Estimates, from a fitted model

For each compound: ML-estimated shear modulus [GPa]; ML-estimated incompressibility [GPa]; ML-estimated formation enthalpy per atom [eV per atom]; ML-estimated Debye temperature [K]; ML-estimated linear thermal expansion coefficient [10⁻⁶/K]
IrF<sub>4</sub> = 16.1, 32, -1.48, 212, 18
K<sub>6</sub>MgO<sub>4</sub> (space group P6<sub>3</sub>mc, no. 186) = 17.4, 40, -1.63, 326, 25
Na<sub>3</sub>InCl<sub>6</sub> = 8.8, 19, -1.82, 214, 34
BaPF<sub>7</sub> = 18.7, 40, -3.38, 294, 23
VPd = 89, 190, -0.20, 398, 10
Gd6Si4O17 = 59, 130, -3.63, 434, 7.5
Pr<sub>3</sub>Ti<sub>4</sub>Al = 25.9, 62, -0.15, 237, 11
YGe<sub>0.15</sub>B<sub>5.55</sub> = 84, 170, -0.45, 710, 6.0
Ta<sub>2</sub>V<sub>2</sub>C<sub>3</sub> = 145, 260, -0.64, 516, 6.9
Zr<sub>0.93</sub>Y<sub>0.07</sub>O<sub>1.971</sub> = 83, 180, -3.80, 552, 9
ZnTiO<sub>2</sub>As<sub>2</sub> = 40.8, 90, -1.52, 343, 12
V2Al19.45Ge0.75 = 47.4, 90, -0.14, 444, 16
ErRh1.7Co1.3 (space group R-3m) = 51, 160, -0.51, 256, 11
Pr0.5Al1.5O3 = 93, 170, -3.59, 639, 7.7
Ta3Cr3PdSe14 = 25.8, 45, -0.74, 207, 12
Ba<sub>0.8</sub>Sr<sub>0.2</sub>V<sub>2</sub>Ni<sub>2</sub>O<sub>8</sub> = 44.1, 66, -2.29, 412, 11